formula	space group	case	functional	remark	result
cation-ordered wurtzite WZn₃N₄	-	C replacing N (C_{N})	ML-DFT-HSE06	further charges may be stable	transition level above valence band (0/-1) 0.95 eV
Ag2SnAsS4	P1	-	ML-DFT-r2SCAN	-	bulk modulus 38.2 GPa
Nb₃Lu₂Si₁₀ (210)	F4̄3m	-	ML-DFT-PBEsol	-	work function 4.29 eV
As(011̄2) contact to GaSe monolayer	-	-	ML-r2SCAN+rVV10 with HSE06 band edges	this method failed a lab check	electron barrier 1.06 eV
La₃In–AlN(101̄0) interface	-	-	ML-r2SCAN with HSE06 band edges	this method failed a lab check	electron barrier 2.49 eV
Nb₃Tl₂Cl₉	C2/m	Tl–Cl exchange defect, charge: 0	ML-r2SCAN+rVV10	-	energy to exchange two nearby atoms 2.77 eV
Na3La3SnS8	R-3m	-	ML-DFT-r2SCAN	-	electronic permittivity by r2SCAN 4.98
PaIrPdO₆	P3̄1c	-	ML-DFT-HSE06	-	predicted band gap 0.71 eV